| compound | method | remark | n-type barrier height [eV] |
|---|---|---|---|
| LaB6 on InAlAs2(001) | ML-r2SCAN with HSE06 band edges | this method failed a lab check | 0.4 |
| niobium diboride on a 6H-SiC(0001) substrate | ML-r2SCAN with HSE06 band edges | this method failed a lab check | 0.1 |
| ruthenium dioxide on a 3C-SiC(100) substrate | ML-r2SCAN with HSE06 band edges | this method failed a lab check | 0.5 |
| zirconium dodecaboride on a silicon(110) substrate, with segregated W | ML-r2SCAN with HSE06 band edges | this method failed a lab check | 0.4 |
| HfGa2 on GaN(10-10) | ML-r2SCAN with HSE06 band edges | this method failed a lab check | 0.6 |
| Ta2B on Si(110) | ML-r2SCAN with HSE06 band edges | this method failed a lab check | 0.4 |
| NbB2 on H-terminated diamond(001) | ML-r2SCAN with HSE06 band edges | this method failed a lab check | 4.9 |
| HfGa2 on a gallium nitride (000-1) substrate | ML-r2SCAN with HSE06 band edges | this method failed a lab check | 0.9 |